Surrogate-model predictions for possibly hypothetical materials (not calculations)

Crystal & Space group & Functional & RMS Fermi velocity [×10⁵ m/s] \\
\hline
tetragonal Zn27Ga9Cu3Bi9Au8 & I-4m2 & ML-r2SCAN & 7.11 \\